Crystal  Symmetry  Method  Remark  Result
AlCdIr2Pd2I  P-3m1, #164  ML-r²SCAN  -  predicted E_gap 0.00 eV
amorphous W71Mo22Si7  -  ML-r²SCAN  a learned potential made the glass  mass density 15.87 g/cc